Please note that all values here are machine-learned estimates of the indicated method's results, not actual calculations or measurements. Some random noise has been added.

For the minimum segregation energy (interface minus semiconductor interior, at the most favourable site) for Fe at an interstitial site at the junction of amorphous TiZrO$_4$ and Ge(001) (remark: an idealized interface; a learned potential made the glass), the estimated DFT-r2SCAN value is about -1.25 eV.
The estimated DFT-HSE06 data give the binding energy Eb for neutral defects (energy released on pairing) for a nearest-neighbor La_Ti–Ag_i pair in rutile (TiO2) as 2.92 eV.
The pair binding energy for neutral defects (positive if bound) that estimated DFT-HSE06 assigns to substitutional Br on the O site complexed with substitutional Fe on the Zn site (BrO–FeZn) in InGaZnO4 (No. 10, ordered alloy) is about 0.4 eV.
Within estimated DFT-HSE06, the pairing energy for neutral pair from neutral constituents (isolated defects minus complex) for the (Hᵢ + P_O) complex in rutile germanium dioxide (P4₂/mnm) comes to 1.6 eV.
In the estimated DFT-r2SCAN description of ZrIr$_2$ (relaxed from COD 1522490) on Si(001) with a single Zr interstitial at the interface (remark: an idealized interface), the interface segregation energy (referenced to the dopant inside the semiconductor, negative if the best interface site attracts it) is -1.8 eV.
Estimated DFT-HSE06 predicts the Eb for neutral pair from neutral constituents (positive if bound) for a pair made of interstitial vanadium and substitutional antimony on the nitrogen site in AlN (aluminium nitride) to be 1.6 eV.
Turning to Pb(001)/RuSi(110) (caesium chloride structure) with 1.1e15 atoms/cm² of Mg between film and substrate (remark: not checked against measurements), the estimated DFT-r2SCAN relaxed separation work (lower of the values for leaving the impurity on the film or on the substrate) amounts to 1.1 J/m^2.
The estimated DFT-HSE06 functional places the total cluster binding energy for a vacant site bordered by two Mg in substitutional positions in Si (remark: all defects neutral) at 4.55 eV.
For a system consisting of interstitial Au next to interstitial Cu in diamond cubic Si (Fd-3m), the estimated DFT-HSE06 binding energy (positive if they attract) (between neutral defects) is 0.64 eV.
With estimated DFT-r2SCAN, the interfacial segregation energy (energy at the preferred interface site, taking the semiconductor interior as zero) for the Be_Si substitutional defect in the interfacial region of RuO$_2$/SiGe(110) (remark: an idealized interface) is -2.05 eV.
The estimated DFT-r2SCAN value of the impurity-modified work of separation for an interface holding 11.9 atoms/nm² of Ti between Mo(110) and HfO$_2$(101) (tetragonal zirconia structure) (remark: not checked against measurements) is 2.1 J/m^2.
The predicted association energy for neutral pair from neutral constituents (positive means attraction) for the Re-Al pair (Re_Zn–Alᵢ) in cubic ZnSe, using estimated DFT-HSE06, is 2.50 eV.
As for the LaGe/Si(111) heterointerface hosting W at an interstitial site (remark: an idealized interface), the interfacial dopant segregation energy with estimated DFT-r2SCAN comes out at about -1.03 eV.
Estimated r2SCAN+rVV10 predicts the work of separation after relaxation for a film of Au(111) on MoC(10-10) (tungsten carbide structure) with an amount of Mg equivalent to 0.25 ML at the interface (remark: this method has passed no lab check, and failed one on pairs that react) to be about 2.02 J/m^2.
Method: estimated DFT-r2SCAN; property: interfacial work of separation (both surfaces relaxed, impurity retained by the one that binds it more strongly); structure: W(110) deposited over H at 0.86 monolayer coverage on Nb$_2$O$_5$(111) (B-type pentoxide structure) (remark: not checked against measurements); value: about 0.4 J/m^2.
For Ag(111) deposited over 6.8 atoms/nm² of H on RuO$_2$(110) (rutile structure) (remark: not checked against measurements), estimated DFT-r2SCAN gives the relaxed interfacial work of separation as 0.67 J/m^2.
